Neural-network predictions for possibly hypothetical materials (not first-principles results).

Task: estimate the ML-DFT-r2SCAN result for amorphous Ti₈₀Hf₉Ni₈B₃ (remark: a learned potential made the glass).
Answer: ρ 5.86 g/cc

Task: estimate the ML-HSE06 with spin–orbit coupling result for In0.25Ga0.75As0.875Sb0.125/In0.625Al0.375As0.4375P0.5625 on InP(001) (remark: this method failed a lab check).
Answer: barrier height for electrons going from In₀.₂₅Ga₀.₇₅As₀.₈₇₅Sb₀.₁₂₅ to In₀.₆₂₅Al₀.₃₇₅As₀.₄₃₇₅P₀.₅₆₂₅ 0.51 eV